Estimates, from a fitted model

# ML-estimated microhardness [gigapascals]; ML-estimated point of fusion [kelvins]; ML-estimated thermal conductivity [W/mK]; ML-estimated bulk modulus [gigapascals]; ML-estimated highest optical mode frequency [wavenumbers]
LuSi2Ag2 is 3.89 1539 41.3 103 447
yttrium molybdenum germanide Y2.85Mo0.15Ge4 is 4.76 1555 4.61 86 260
rubidium gadolinium cadmium telluride RbGdCdTe3 is 1.19 1283 0.77 21.0 170
Pd0.975Mn1.05P0.0097Te0.9652 is 2.04 1177 1.75 72 210
NaHZr4O9 is 9.7 1874 2.57 142 1235
intermetallic Sn1.6Ga0.4Pt is 4.40 1112 30.4 115 190
tantalum carbide Ta3C4 is 24.1 3136 22.0 298 776
gadolinium cobalt silicide GdCoSi3 is 6.1 1632 18.0 117 438
intermetallic HfRuZr is 6.0 1983 20.0 154 241
Zn9Ti2Ge6CSn4 is 3.54 858 11.8 80 408
TlBO3 is 4.81 1275 7.3 128 1261
barium iron telluride BaFeTe (Im-3m, #229) is 2.15 1537 1.48 40.1 214
H7KO4 is 0.99 453 1.64 20.5 3695
Gd3P7Zn6 is 4.80 1627 3.34 75 333
intermetallic Hf2Rh0.94Ru0.06 is 4.99 1775 9.7 139 199
K3Ge4 is 1.85 836 1.17 21.7 290